Estimates, from a fitted model

Columns: ML-estimated θ_D [K]; ML-estimated thermal conductivity k [W/(m K)]; ML-estimated volume per atom [Å³]
La(SnRh)2 is 239, 16, 21.1
MgSnP₂ is 346, 7.8, 24.7
In₂POs₅ is 251, 9, 15.57
Ba₁₁O₂₄Os₄ is 278, 1.3, 16.00
SrNa₂O₂ is 462, 6.5, 15.19
Er₃ScRu₄O₁₂ is 425, 3.0, 11.39
Mn0.22Cu0.78Pt3 is 267, 36, 14.41
HoCu₀.₄Te₀.₆S₁.₄ (Pbcm, No. 57) is 232, 1.2, 23.4
La₃(B₃Fe₄)₂ is 426, 7.8, 12.99
GdNi₁.₈₄B₃.₁₆ is 542, 22, 10.80
KEu2I3O13 is 257, 2.1, 15.32
Nb₀.₈Hf₀.₂ is 227, 21, 18.84
Fe₃Se₂Ga is 261, 6.1, 16.56
Al₂SSe₂ is 279, 2.4, 24.3
S₀.₂₅Li₀.₇₅ is 550, 23, 14.61
HfPt₂Sn is 191, 13, 17.68
Re2Ni2O7 (Fd-3m) is 478, 7.2, 10.34
ZnGeSb2 is 259, 7.4, 28.1
VAlCu₂ is 364, 23, 13.08
Sr₂Os₂O₇ (Fd3̄m, No. 227) is 417, 3.7, 13.01
Ni₆Ta₆B is 364, 11, 13.38
K₂CeP₂ (P3̄m1, No. 164) is 242, 2.2, 29.7
Bi₁.₇₈Sb₀.₂₂Se₃ is 170, 0.65, 28.1
Sr3ZnRuS6 is 273, 1.1, 22.6